A fitted model's guesses for known or invented materials (not simulated directly).

Formula	Functional	Remark	Formation energy per atom [eV per atom]
non-crystalline Zn0.38Mg0.34Sn0.28O1.28	ML-r²SCAN+rVV10	a learned potential made the glass	-2.03
non-crystalline SiAlOxNy (Si:Al = 78:22, O:N = 86:14)	ML-r²SCAN+rVV10	a learned potential made the glass	-2.68
a-Ni0.62Si0.38	ML-r2SCAN meta-GGA	a learned potential made the glass	-0.41
a-Co0.84Ta0.12P0.04	ML-r2SCAN meta-GGA	a learned potential made the glass	0.04
amorphous Ge39S23Ta38	ML-r²SCAN+rVV10	a learned potential made the glass	-0.29
non-crystalline Te0.62Nb0.32Al0.06O2.13	ML-r²SCAN+rVV10	a learned potential made the glass	-1.82
amorphous Co5Te65S30	ML-r²SCAN+rVV10	a learned potential made the glass	0.07
non-crystalline SiNaLaOxNy (Si:Na:La = 74:18:8, O:N = 50:50)	ML-r²SCAN+rVV10	a learned potential made the glass	-2.00
a-(SiO2)0.854(K2O)0.081(TiO2)0.065	ML-r²SCAN+rVV10	a learned potential made the glass	-2.95
non-crystalline Si0.61P0.16B0.16Ti0.07O2	ML-r²SCAN+rVV10	a learned potential made the glass	-2.81
non-crystalline Y0.65Ta0.35O1.85	ML-r²SCAN+rVV10	a learned potential made the glass	-3.60
amorphous Zr78Al22 oxynitride with 13% N	ML-r²SCAN+rVV10	a learned potential made the glass	-3.29
non-crystalline Y0.47Nb0.27Zr0.17Ti0.09O1.9	ML-r²SCAN+rVV10	a learned potential made the glass	-3.53
non-crystalline Ti0.58La0.42O1.79	ML-r²SCAN+rVV10	a learned potential made the glass	-3.58
non-crystalline Zr0.15Si0.5B0.35	ML-r2SCAN meta-GGA	a learned potential made the glass	0.02
a-Ti0.77Ca0.23	ML-r2SCAN meta-GGA	a learned potential made the glass	0.26